Estimated by a model fitted to DFT

ML-estimated r2SCAN meta-GGA run on SiC (F-43m), P migration by the interstitial mechanism, 3C, charge -1 finished: migration barrier = 1.59 eV